Estimated by a model fitted to DFT

When Fm-3m Ag(100) on F-43m LiAlSi(100) is calculated with ML-r²SCAN+rVV10 (remark: this method failed a lab check: work of separation), the work of separation per unit area is 2.01 J/m².
We ran ML-r²SCAN+rVV10 on Pm-3m Ni3Ge(111) on P4/nmm SrHBr(001) (remark: this method failed a lab check: work of separation) and found that its work of separation per unit area is 0.45 J/m².
We ran ML-r²SCAN+rVV10 on hafnium triselenide (001) on a barium orthoplumbate (110) substrate and found that its work of separation per unit area is 0.42 J/m².
We ran ML-r²SCAN+rVV10 on sodium (100) on a pentamolybdenum trisilicide (100) substrate and found that its work of separation per unit area is 1.5 J/m².